Estimated by a model fitted to DFT

Within ML-predicted r2SCAN+rVV10, a P4/nmm AgLaOS(001)/F-43m CuI(110) stack is found to have a work of separation of 0.78 J/m².